At the ML-r2SCAN with spin–orbit coupling level, La2GeO4(CN2) (P2_1/c, #14) shows a spin-orbit-induced spin splitting in the conduction band of 0.0 meV. According to ML-r2SCAN with spin–orbit coupling, Bi7Ge8SbTe20 (P3m1, #156) has a spin-orbit-induced spin splitting in the conduction band of 47.8 meV. At the ML-r2SCAN with spin–orbit coupling level, Cs3AlSe3 (C2/m, #12) shows a spin-orbit-induced spin splitting in the conduction band of 0.0 meV. At the ML-r2SCAN with spin–orbit coupling level, SrRbAuP (P2_1/m, #11) shows a spin-orbit-induced spin splitting in the conduction band of 0.0 meV.